Calculated results with some random noise added

approximate HSE06 predicts that a nearest-neighbor pair of a Cu_i interstitial and S in place of one O atom in monoclinic HfO2 (space group P21/c) (remark: a level of S_O–Cu_i may be missing) has a binding energy (positive if they attract) (between neutral defects) of 0.28 eV.